Q: What does ML-r2SCAN+rVV10 with HSE06 band edges give for the orthorhombic OsP2(101)/orthorhombic Cs2P3(100) heterointerface?
A: The valence offset (film less substrate) is -0.28 eV.

Q: What does ML-r2SCAN+rVV10 with HSE06 band edges give for the zircon-type ZrSiO4(110)/cubic MgS(100) heterointerface?
A: The valence offset (film less substrate) is -3.27 eV.